* AgPdTlF6 (silver palladium thallium fluoride) (space group No. 102): ML-HSE06 estimated band gap 1.7 eV
* Cd7Cs12LiNa4Tl8 (space group No. 6): ML-HSE06 estimated band gap 0.0 eV